README: all listed values are machine-learned estimates of what the stated method would give and should not be cited as calculations or measurements. Some random noise has been added.

With surrogate r2SCAN, the dopant segregation energy (best interface site relative to the semiconductor interior, negative if the interface is preferred) for P substituting for Si at the plane of contact between amorphous In0.8Nb0.2O1.7 and Si(001) (remark: an idealized interface; a learned potential made the glass) is -1.1 eV.
The segregation energy (minimum dopant energy over interface sites minus its energy within the semiconductor) that surrogate r2SCAN assigns to B on a host lattice site at the interface between Ti3Rh5 and Si(110) (remark: an idealized interface) is -0.49 eV.
Surrogate HSE06 binding energy for an extra O atom between lattice sites and Fe at an interstitial site on neighbouring sites in Ge (remark: all defects neutral): 0.4 eV.
For Ir(111) in contact with KCl(001) (rock salt structure) across an interface containing 9.3 atoms of H per square nanometre (remark: not checked against measurements), the relaxed separation energy per unit area expected from surrogate r2SCAN is about 0.17 J/m2.
